Hf2RhIrAs2 (space group Pm), V on As's site, in the growth that favours it most by ML-r2SCAN with HSE06 band edges (remark: further charges may be stable) -> defect formation energy at mid-gap 2.01 eV
monoclinic CuWO₃ (space group Cm), neutral missing W atom, W-rich regime by ML-r2SCAN meta-GGA -> ΔEf 3.43 eV
orthorhombic Y₃Cu₉Ca₂ (space group Immm), (105) facet by ML-r2SCAN meta-GGA -> workfunction 3.22 eV
Zn2TiSnSi2O10 (space group P-1) by ML-r2SCAN meta-GGA -> direction-averaged phonon thermal conductivity of the isotopically pure crystal at 300 K from the Boltzmann transport equation with r2SCAN 3.7 W m-1 K-1
orthorhombic NaIO₂F₂ (space group Cmcm), (010) facet by ML-r2SCAN meta-GGA -> specific surface energy 0.23 J/m2
tetragonal CaRuIrSi₂ (space group I-4m2) by ML-r2SCAN meta-GGA -> estimated band-gap energy 0.00 eV
amorphous Te38Sb33Se29 by ML-r2SCAN meta-GGA (remark: a learned potential made the glass) -> εs 39.4
monoclinic PdAu₅ (space group C2/m) by ML-r2SCAN meta-GGA -> modulus of elasticity in shear 26.4 GPa